Surrogate-model predictions

Task: estimate the estimated HSE06 hybrid DFT result for Te on S's site next to a vacancy of S in 2H-MoS2 in P63/mmc.
Answer: association energy ((Te_S-v_S)× from Te_S× + v_S×, isolated defects minus complex) 0.23 eV